## a-Al-Ca-O-N (cation ratio Al:Ca = 52:48, N/(N+O) = 0.18)
an ML model of a learned potential results
mass per unit volume: 3.16 g/cm³

## a-Ga-Al-Ta-O-N (cation ratio Ga:Al:Ta = 68:22:10, N/(N+O) = 0.38)
an ML model of a learned potential results
mass per unit volume: 4.71 g/cm³

## amorphous As26Sn18Ga7Te49
an ML model of a learned potential results
mass per unit volume: 5.60 g/cm³

## Ga–Ge amorphous alloy (76 at.% Ga and 24 at.% Ge)
an ML model of a learned potential results
mass per unit volume: 4.78 g/cm³

## amorphous As15Ge8Se77
an ML model of a learned potential results
mass per unit volume: 4.10 g/cm³

## a-MgSiAlScOx (Mg:Si:Al:Sc = 49:42:6:3)
an ML model of a learned potential results
mass per unit volume: 2.70 g/cm³

## a-AlSiYOx (Al:Si:Y = 45:36:19)
an ML model of a learned potential results
mass per unit volume: 3.11 g/cm³

## amorphous P52Se48
an ML model of a learned potential results
mass per unit volume: 3.56 g/cm³